At the ML-r2SCAN+rVV10 with HSE06 band edges level, Zn(0001) in contact with AlF3(01−12) (rhombohedral trifluoride structure) shows an n-type Schottky barrier height of 1.5 eV. According to ML-r2SCAN+rVV10 with HSE06 band edges, V(110) in contact with ZnWO4(010) (wolframite structure) has an n-type Schottky barrier height of 0.4 eV. According to ML-r2SCAN+rVV10 with HSE06 band edges, Mg(0001) in contact with Al2O3(01−12) (corundum structure) has an n-type Schottky barrier height of 3.2 eV. At the ML-r2SCAN+rVV10 with HSE06 band edges level, Au(111) on YPO4(100) (zircon structure) shows an n-type Schottky barrier height of 4.3 eV. At the ML-r2SCAN+rVV10 with HSE06 band edges level, Cd(0001) in contact with LiF(110) (rock salt structure) shows an n-type Schottky barrier height of 5.8 eV. At the ML-r2SCAN+rVV10 with HSE06 band edges level, Re(0001) on ZrSiO4(101) (zircon structure) shows an n-type Schottky barrier height of 2.8 eV. According to ML-r2SCAN+rVV10 with HSE06 band edges, TiN(001) in contact with CeO2(111) (fluorite structure) has an n-type Schottky barrier height of 0.7 eV. At the ML-r2SCAN+rVV10 with HSE06 band edges level, Sn(100) in contact with BeAl2O4(101) (olivine structure) shows an n-type Schottky barrier height of 4.6 eV. According to ML-r2SCAN+rVV10 with HSE06 band edges, RuAl(110) in contact with SnO2(101) (rutile structure) has an n-type Schottky barrier height of -0.1 eV. According to ML-r2SCAN+rVV10 with HSE06 band edges, Pt(111) in contact with B2O3(01−11) (trigonal boria structure) has an n-type Schottky barrier height of 4.3 eV. According to ML-r2SCAN+rVV10 with HSE06 band edges, Co(0001) in contact with CuAlO2(01−12) (delafossite structure) has an n-type Schottky barrier height of 1.8 eV. According to ML-r2SCAN+rVV10 with HSE06 band edges, Ti(0001) in contact with Si-ended La2SiO5(010) (X1 oxyorthosilicate structure) has an n-type Schottky barrier height of 1.5 eV.